Si4TaN7 [C2/m, monoclinic] | ML-HSE (remark: without LO-TO splitting) | highest zone-center phonon frequency: 1147 cm⁻¹
Sc(NH3)(NH2)F2 [P2_1/c, monoclinic] | ML-r²SCAN+rVV10 (remark: without LO-TO splitting) | highest zone-center phonon frequency: 3667 cm⁻¹
RaBaF4 [Cmc2_1, orthorhombic] | ML-r²SCAN+rVV10 (remark: without LO-TO splitting) | highest zone-center phonon frequency: 347 cm⁻¹
Cu3VSe4 [C2/c, monoclinic] | ML-r²SCAN (remark: without LO-TO splitting) | highest zone-center phonon frequency: 364 cm⁻¹
Cs2Cu2O3 [R-3m, rhombohedral] | ML-r²SCAN (remark: without LO-TO splitting) | highest zone-center phonon frequency: 671 cm⁻¹
Ti5C6 [P6_3/mcm, hexagonal] | ML-r²SCAN (remark: without LO-TO splitting) | highest zone-center phonon frequency: 1018 cm⁻¹
ordered Be2Sn5.5Ge1.5 [P-3, trigonal] | ML-r²SCAN (remark: without LO-TO splitting) | highest zone-center phonon frequency: 530 cm⁻¹
NiMoO4·H2O [C2/c, monoclinic] | ML-r²SCAN+U (remark: without LO-TO splitting) | highest zone-center phonon frequency: 3395 cm⁻¹
HoVB4 [P6/mmm, hexagonal] | ML-r²SCAN (remark: without LO-TO splitting) | highest zone-center phonon frequency: 853 cm⁻¹
In2Fe2CoCuGe2O8 [P1] | ML-r²SCAN (remark: without LO-TO splitting) | highest zone-center phonon frequency: 712 cm⁻¹
SrB2S4 [Cc, monoclinic] | ML-r²SCAN (remark: without LO-TO splitting) | highest zone-center phonon frequency: 889 cm⁻¹
Ba3Sr15Sn2Sb11 [P6_3/mcm, hexagonal] | ML-r²SCAN+rVV10 (remark: without LO-TO splitting) | highest zone-center phonon frequency: 172 cm⁻¹
C2H2O4Hf [P2_12_12_1, orthorhombic] | ML-r²SCAN+rVV10 (remark: without LO-TO splitting) | highest zone-center phonon frequency: 3310 cm⁻¹
MgTiO3 [R3m, rhombohedral] | ML-r²SCANh (remark: without LO-TO splitting) | highest zone-center phonon frequency: 752 cm⁻¹
Rb2NiF5 [P4/mmm, tetragonal] | ML-r²SCAN (remark: without LO-TO splitting) | highest zone-center phonon frequency: 589 cm⁻¹
Ga2GeTe4 [I4, tetragonal] | ML-r²SCAN+rVV10 (remark: without LO-TO splitting) | highest zone-center phonon frequency: 214 cm⁻¹